Machine-learning estimates for possibly hypothetical materials (not first-principles results).

Al alloyed with Re (T = 400 K); ML-DFT-r2SCAN; grain boundary segregation free energy: -0.31 eV
Ru alloyed with Rh (T = 600 K); ML-DFT-r2SCAN; grain boundary segregation free energy: -0.19 eV